ML estimates (not first-principles results).

Within ML-r²SCAN+rVV10, the K_Ga + Ga_K antisite pair in KRh4Ga5 (space group P4/nmm) (charge: 0) is found to have a total energy change on exchanging the positions of two nearby atoms of 3.03 eV. Within ML-r²SCAN+rVV10, Nb3Se4 (10-10) with a PtAs2 (100) overlayer (remark: this method failed a lab check) is found to have a work of separation of 1.34 J m⁻². Within ML-DFT (r2SCAN), BaSrSbF (space group P4/nmm) is found to have a Tr(κL)/3 of the isotopically pure material at 300 K (BTE, r2SCAN functional) of 2.24 W m⁻¹ K⁻¹. The (100) surface of RuOs (space group Pmma) was studied in ML-DFT (r2SCAN), where its E_vac − EF equals 5.15 eV. Zn3Bi2Sn2 (space group P21/c) was studied in ML-DFT (r2SCAN), where its Drude plasma frequency equals 4.71 eV. Lu3SeS2 (space group P-3m1) was studied in ML-vdW-DF-cx, where its enthalpy of formation equals -1.91 eV atom⁻¹. Mg5BeZn11Mo3S20 (space group R3) was studied in ML-DFT (r2SCAN), where its high-frequency dielectric constant ε∞ (r2SCAN) equals 6.05. CsNaAs8PbS10 (space group C2/m) was studied in ML-r²SCAN+rVV10, where its mh* equals 2.50 m_0. Within ML-r²SCAN+D3, a-Ga7Ge22Sb17S54 (at.%) (remark: a learned potential made the glass) is found to have a predicted bandgap without tail states of 1.71 eV. the junction between Si0.28125Ge0.65625Sn0.0625 and Si0.96875Sn0.03125, coherently strained to (110)-oriented GaAs was studied in ML-HSE06 + SOC (remark: this method failed a lab check), where its conduction band step from Si0.28125Ge0.65625Sn0.0625 to Si0.96875Sn0.03125 equals -0.37 eV. Within ML-DFT (PBEsol), ZnCu8SnAs4Au4 (space group I-4m2) is found to have a K0 of 121 GPa. TlBiS2 (space group R-3) was studied in ML-DFT (r2SCAN), where its shear modulus equals 16.4 GPa.